# Machine-learning estimates for possibly hypothetical materials (not calculations)

[ML-DFT (PBEsol)] orthorhombic Ca2GaPdAu2 (Pnma): formation energy = -0.73 eV per atom
[ML-hybrid DFT (HSE06)] orthorhombic NH4CH2NIn2 (Pca2_1): predicted band gap = 2.12 eV
[ML-RPBE] tetragonal LaPtAg2 (I4/mmm), (0 0 1) slab: adsorption energy of CO by RPBE = -0.80 eV
[ML-r2SCAN with HSE06 band edges] SrZrO3 (Pm-3m), N on O's site (remark: further charges may be stable): transition level above valence band (+1/0) = 1.75 eV
[ML-DFT (r2SCAN)] cubic ZrPdCuSn (F-43m): shear modulus = 28.8 GPa
[an ML model of the study of a defect (r2SCAN, against HSE06's band edges)] orthorhombic HgAsP (Pna2_1), O at the P position (remark: further charges may be stable): defect's formation energy in mid-gap, under the growth that favours it = 1.81 eV
[ML-r2SCAN on a learned potential's paths] rhombohedral CuGeO3 (R-3), Cu vacancy diffusion, ion charge: 2, path: the easiest: migration barrier = 1.93 eV
[ML-r2SCAN with HSE06 band edges] orthorhombic Gd3Sc3As2O14 (Ama2), N at the O position (remark: further charges may be stable): transition level above valence band (+1/0) = 1.44 eV
[ML-DFT (r2SCAN)] YMn2GeSi (I4mm), (001) surface: surface energy = 1.64 J/m²
[an ML model of a dielectric-dependent hybrid + spin-orbit coupling] β-Al0.75Ga1.25O3/β-Al1.25In0.5Ga0.25O3 on β-Al0.5In0.5GaO3(001) (remark: this method failed a lab check): electron barrier from the first layer into the second = -0.05 eV
[ML-DFT (r2SCAN)] orthorhombic K3YVRh3O10 (Pmmn): shear modulus = 51 GPa
[ML-r2SCAN+rVV10 with HSE06 band edges] orthorhombic Ag6As6H2S13 (Pnma), C at the As position (remark: further charges may be stable): transition level above valence band (0/-1) = 0.37 eV
[ML-HSE06 + spin-orbit coupling] junction between Ga0.875Al0.125As and In0.5Al0.25Ga0.25As0.25P0.75 on a (001) GaAs substrate (remark: this method failed a lab check): electron barrier from the first layer into the second = 0.13 eV
[ML-DFT (r2SCAN)] rhombohedral Zr2RuAl3 (R-3m): plasma frequency = 3.74 eV
[ML-DFT (r2SCAN)] Ba3Zn3Al (C2/m): predicted band gap = 0.00 eV
[ML-DFT (r2SCAN)] monoclinic Tl2HfSi2O7 (P2_1/m): formation energy = -2.70 eV per atom